Machine-learning estimates, not calculations

monoclinic HfO2, Ti-W pair (Ti_Hf–W_Hf) by ML-HSE06 => binding energy (positive if they attract) (Ti_Hf(-1) + W_Hf(0) → Ti_Hf–W_Hf(-1)) 0.04 eV
4H-SiC (space group No. 186), Au-Bi pair (Au_C–Bi_C) by surrogate HSE06 => binding energy (positive if they attract) (Au_C(+1) + Bi_C(+1) → Au_C–Bi_C(+2)) 0.36 eV